Machine-learning estimates, not calculations

Q: What does ML-predicted hybrid DFT (HSE06) give for a defect pair of an interstitial copper atom and an interstitial iron atom in alpha-quartz SiO₂ in P3₂21, no. 154?
A: The binding energy (positive if they attract) (between neutral defects) is 1.29 eV.